Task: estimate the ML-r2SCAN result for monoclinic Pb₂Te₂O₇ (Cm) (remark: without LO-TO splitting).
Answer: top zone-centre optical mode 766 cm^-1

Task: estimate the ML-r2SCAN+U result for Co3MnSe8 (P63mc) (remark: without LO-TO splitting).
Answer: top zone-centre optical mode 294 cm^-1

Task: estimate the ML-r2SCAN result for triclinic SnGe₅Si (P-1) (remark: without LO-TO splitting).
Answer: top zone-centre optical mode 389 cm^-1

Task: estimate the ML-r2SCAN+rVV10 result for Sr3CaO4 (P4/mmm) (remark: without LO-TO splitting).
Answer: top zone-centre optical mode 431 cm^-1

Task: estimate the ML-r2SCAN+U result for rhombohedral Na₂V₃FeBiTeO₁₂ (R3c) (remark: without LO-TO splitting).
Answer: top zone-centre optical mode 911 cm^-1

Q: What does ML-r2SCAN+rVV10 give for Sr4MnGe2Se6S6 (C2/c) (remark: without LO-TO splitting)?
A: The top zone-centre optical mode is 410 cm^-1.

Q: What does ML-r2SCAN+rVV10 give for monoclinic PdZrSe₂ (P2₁/c) (remark: without LO-TO splitting)?
A: The top zone-centre optical mode is 251 cm^-1.

Task: estimate the ML-r2SCAN result for trigonal CaZnMoWO₈ (P-3m1) (remark: without LO-TO splitting).
Answer: top zone-centre optical mode 942 cm^-1

Task: estimate the ML-r2SCAN result for tetragonal CoPdF₄ (I4/mcm) (remark: without LO-TO splitting).
Answer: top zone-centre optical mode 525 cm^-1

Task: estimate the ML-r2SCAN result for Ca2BiAlO6 (R-3) (remark: without LO-TO splitting).
Answer: top zone-centre optical mode 713 cm^-1

Q: What does ML-r2SCAN+rVV10 give for tetragonal ZnCr₄In₂Te₄Se₆ (I-4) (remark: without LO-TO splitting)?
A: The top zone-centre optical mode is 262 cm^-1.

Q: What does ML-r2SCAN give for cubic MgNi₄Au (F-43m) (remark: without LO-TO splitting)?
A: The top zone-centre optical mode is 339 cm^-1.

Task: estimate the ML-r2SCAN result for SrAl2O4 (Pnma) (remark: without LO-TO splitting).
Answer: top zone-centre optical mode 763 cm^-1

Q: What does ML-r2SCAN+rVV10 give for half-Heusler HoNiSb (remark: without LO-TO splitting)?
A: The top zone-centre optical mode is 180 cm^-1.

Task: estimate the ML-r2SCAN result for monoclinic Ag₂ZnSnO₄ (P2/c) (remark: without LO-TO splitting).
Answer: top zone-centre optical mode 639 cm^-1

Task: estimate the ML-r2SCANh result for tetragonal Zn₂HfO₄ (P4₁22) (remark: without LO-TO splitting).
Answer: top zone-centre optical mode 709 cm^-1

Q: What does ML-r2SCAN give for rhombohedral Li₂TeO₄ (R-3) (remark: without LO-TO splitting)?
A: The top zone-centre optical mode is 833 cm^-1.

Q: What does ML-r2SCAN+rVV10 give for monoclinic PbC₁₀P₂H₈Br₂ (C2/m) (remark: without LO-TO splitting)?
A: The top zone-centre optical mode is 3195 cm^-1.

Task: estimate the ML-r2SCAN result for hexagonal BaCd₂Cu₉ (P6₃/mmc) (remark: without LO-TO splitting).
Answer: top zone-centre optical mode 254 cm^-1

Task: estimate the ML-r2SCAN result for BaCa2NiS4 (P21/c) (remark: without LO-TO splitting).
Answer: top zone-centre optical mode 345 cm^-1

Task: estimate the ML-r2SCAN+U result for Mg14CoCrO16 (Pmmm) (remark: without LO-TO splitting).
Answer: top zone-centre optical mode 646 cm^-1

Task: estimate the ML-r2SCAN result for tetragonal V₅Ge₃ (I4/mcm) (remark: without LO-TO splitting).
Answer: top zone-centre optical mode 363 cm^-1

Q: What does ML-r2SCAN give for Na6O(CrO4)2 (Pmn21) (remark: without LO-TO splitting)?
A: The top zone-centre optical mode is 967 cm^-1.

Q: What does ML-r2SCAN+rVV10 give for monoclinic MgHg₂Te₂S (C2/c) (remark: without LO-TO splitting)?
A: The top zone-centre optical mode is 341 cm^-1.

Q: What does ML-HSE06 give for cubic Co₄B₆O₁₃ (I-43m) (remark: without LO-TO splitting)?
A: The top zone-centre optical mode is 1108 cm^-1.

Q: What does ML-r2SCAN give for triclinic KRbLiRhF₆ (P-1) (remark: without LO-TO splitting)?
A: The top zone-centre optical mode is 578 cm^-1.

Q: What does ML-r2SCAN give for monoclinic Rb₂Zr₃InO₂F₁₃ (P2₁/m) (remark: without LO-TO splitting)?
A: The top zone-centre optical mode is 800 cm^-1.

Q: What does ML-r2SCAN+U give for monoclinic La₃TiSe₅(SeH)₃ (P2₁/m) (remark: without LO-TO splitting)?
A: The top zone-centre optical mode is 2289 cm^-1.

Q: What does ML-r2SCAN give for YSc3(BO3)4 (P-1) (remark: without LO-TO splitting)?
A: The top zone-centre optical mode is 1316 cm^-1.

Task: estimate the ML-r2SCAN+U result for triclinic HfScGaCuO₆ (P1) (remark: without LO-TO splitting).
Answer: top zone-centre optical mode 717 cm^-1

Task: estimate the ML-r2SCAN result for monoclinic CaSnO₃ (C2/c) (remark: without LO-TO splitting).
Answer: top zone-centre optical mode 722 cm^-1

Q: What does ML-r2SCAN give for CuCrO4 (I41/amd) (remark: without LO-TO splitting)?
A: The top zone-centre optical mode is 980 cm^-1.